Properties predicted by machine learning for known or invented materials (not simulated directly)

ML-r²SCAN run on La₂MgRh₃Si₄ [P4̄m2, tetragonal] finished: elastic constant (C13) = 101 GPa
ML-r²SCAN run on Zr3Hg3Sb3As7Pd16 [R3m] finished: net moment = 0.00 μB/atom
ML-DD-r²SCANH with spin-orbit coupling run on CsZnGaF₆ [Imma, orthorhombic] finished: excess of the least direct gap over the band gap by DD-r2SCANH = 0.14 eV
ML-r²SCAN+U+rVV10 run on C₂H₉TaClO₇P₂ [P1̄, triclinic] finished: elastic constant (C66) = 13 GPa
ML-r²SCAN+rVV10 run on HgMnSnSe₃ [P2₁/m, monoclinic] finished: cohesive energy with spin-orbit coupling = 3.1 eV/atom
ML-r²SCAN run on LaAlTl₂F₈ [P2/c, monoclinic] finished: elastic constant (C44) = 16 GPa
ML-r²SCAN and HSE06 run on Ba5Li6Ho2U3Ge3O26 [P312] finished: elastic constant (C12) = 62 GPa
ML-r²SCAN+rVV10 shifted to the HSE06 gap run on Na2Ge2PdI10 [Cm] finished: refractive index at 589 nm (along c) = 2.9
ML-r²SCAN with HSE06 band edges run on Al₄SnO₇ [Pmn2₁, orthorhombic], Ga dopant on a Sn site, in the growth that favours it most (remark: further charges may be stable) finished: formation energy with Fermi level at valence band top (charge 0) = 1.8 eV
ML-r²SCAN+U+rVV10 shifted to the HSE06 gap run on Tl₂MnAuBr₆ [P1, triclinic] finished: onset of direct absorption at 1 per μm = 0.8 eV
ML-r²SCAN+U run on BaLaAsO₄ [I4mm, tetragonal], (110) face finished: filled surface states above valence top = 0.16 eV
ML-r²SCAN run on La₂Rh₃PdGe₂ [P3m1, trigonal] finished: reflectance (450 nm) = 48 %
ML-r²SCAN run on Mo₂N [P6₃/mmc, hexagonal] finished: interband ε2 (0.75 eV) = 23
ML-r²SCAN+U run on NiLaMn₂O₆ [I4̄2m, tetragonal] finished: hydrostatic bulk modulus = 195 GPa
ML-r²SCAN run on BaSrPt₄ [F4̄3m, cubic] finished: interband ε2 (2 eV) = 24
ML-r²SCAN run on La2ZrNb8Al2Rh8 [P6/mmm] finished: states at the Fermi level = 0.7 per eV per atom